crystal & space group & case & method & remark & result \\
\hline
LuAlTeS$_4$ & C2/m & temperature: 300 & ML-r2SCAN+rVV10 & - & average lattice thermal conductivity κ$_L$ at room temperature without isotope scattering (Boltzmann transport equation, r2SCAN) 3.4 W/mK \\
HfO$_2$ & P4$_2$/mnm & niobium dopant on a hafnium site, optimal growth conditions for forming the defect & ML-r2SCAN with HSE06 band edges & further charges may be stable & defect formation energy with E$_F$ halfway between the VBM and CBM 0.27 eV \\
La$_5$RuSn$_3$ & P6$_1$22 & - & ML-r²SCAN & - & shear modulus G 24.6 GPa \\
ZrTi$_2$Nb$_4$In & P4mm & - & ML-r2SCAN+rVV10 & - & shear modulus G 35.0 GPa \\
Zr$_2$GeSb$_3$ & P$\bar{4}$m2 & - & ML-r2SCAN+rVV10 & - & bulk modulus B$_0$ 100 GPa \\
melt-quenched amorphous silicon scandium lanthanum oxynitride (Si$_{0.92}$Sc$_{0.05}$La$_{0.03}$O$_{1.171}$N$_{0.526}$) & - & - & an ML model of a learned potential & - & volumetric mass density 2.73 g/cc \\
hexagonal ThIr$_5$(0001) on top of monoclinic BeP$_2$(110) & - & - & ML-r2SCAN+rVV10 with HSE06 band edges & this method failed a lab check & n-type barrier height 0.81 eV \\
Ta$_3$Al$_2$BO$_{12}$ & P1 & - & ML-r2SCAN+U & - & ΔE$_f$ -3.10 eV/atom \\
GaCrO$_3$ & R$\bar{3}$ & - & ML-r²SCAN & - & shear modulus G 111 GPa \\
K$_2$Nb$_3$Se$_6$ & I$\bar{4}$2m & - & ML-r²SCAN & - & ΔE$_f$ -1.15 eV/atom \\
CaAl$_2$SiC & Cmcm & - & ML-r²SCAN & - & plasma energy ħω_p 1.98 eV \\
melt-quenched amorphous Ta$_{0.49}$Al$_{0.29}$Bi$_{0.13}$Si$_{0.09}$O$_{2.04}$ & - & - & an ML model of a learned potential & - & volumetric mass density 5.55 g/cc \\
NbBi$_5$(010) surface & Cmcm & - & ML-RPBE & - & nitrogen adsorption energy calculated with the RPBE functional 1.41 eV \\
melt-quenched amorphous silicon germanium oxynitride (Si$_{0.61}$Ge$_{0.39}$O$_{0.651}$N$_{0.899}$) & - & - & ML-r2SCAN+rVV10 & a learned potential made the glass & Young's modulus 146 GPa \\
HfGeTe(100) surface & P4/nmm & - & ML-r2SCAN+rVV10 & - & work function 4.69 eV \\
Pb$_3$Ta/amorphous Al$_2$O$_3$ interface, interfacial oxygen 7 nm⁻² & - & - & ML-r²SCAN & a learned potential made the glass & unrelaxed work of separation 2.05 J/m^2 \\
GaTmO3 & Pna21 & - & ML-r²SCAN & - & static dielectric constant κ 15.5 \\
VIr$_3$ contact on c-BN(001) & - & - & ML-r2SCAN with HSE06 band edges & this method failed a lab check & n-type barrier height 3.56 eV \\
Co$_2$AlGe & Fm$\bar{3}$m & - & ML-r2SCAN, quasi-harmonic to first order & - & r²SCAN orientation-averaged coefficient of linear thermal expansion at room temperature 11.8 10⁻⁶/K \\
Y5NiRh4 & P4/mmm & - & ML-r²SCAN & - & bulk modulus B$_0$ 110 GPa \\
tetragonal V$_3$S(110) on top of cubic GaAs(110) & - & - & ML-r2SCAN+rVV10 & this method failed a lab check & work of separation (WoS) 1.77 J/m^2 \\
InCu$_2$SbF$_6$(101) surface & Cc & from the bulk band edges & ML-r2SCAN+rVV10 & - & ionization potential (IP) 5.04 eV \\
Ca$_2$OCl$_2$ & Ibam & - & ML-r²SCAN & - & effective mass (holes) 3.00 m₀ \\
KCr2InO8 & C2/m & - & ML-r2SCAN+U & - & predicted energy band gap 2.72 eV \\
LaRh2 on InGaAs2(001) & - & - & ML-r2SCAN with HSE06 band edges & this method failed a lab check & n-type barrier height -0.32 eV \\
Y$_2$CoAgC & P4/mmm & - & ML-r²SCAN & - & shear modulus G 57 GPa \\
crystalline Mo$_3$VC$_4$/amorphous SiO$_2$ interface & - & - & ML-r²SCAN & a learned potential made the glass & unrelaxed work of separation 0.44 J/m^2 \\
melt-quenched amorphous boron strontium oxynitride (B$_{0.65}$Sr$_{0.35}$O$_{0.762}$N$_{0.375}$) & - & - & ML-r²SCAN & a learned potential made the glass & static relative permittivity 8.6 \\
ordered Sn$_{0.5}$Ge$_{2.5}$As & R3m & one arsenic and one germanium atom with their lattice sites swapped, charge: 0 & ML-r2SCAN+rVV10 & - & formation energy of a pair of neighbouring anti-site defects 0.00 eV \\
melt-quenched amorphous Ta$_{0.78}$Ba$_{0.22}$O$_x$ & - & - & ML-r2SCAN+rVV10 & a learned potential made the glass & volumetric mass density 7.20 g/cc \\
Ba7GeN6 & Pbcn & Ge on N's site & ML-r2SCAN with HSE06 band edges & further charges may be stable & acceptor level (0/-1) above E$_v$ 1.21 eV \\
Nb$_3$In contact on Ge(001) & - & - & ML-r2SCAN with HSE06 band edges & this method failed a lab check & n-type barrier height 0.50 eV \\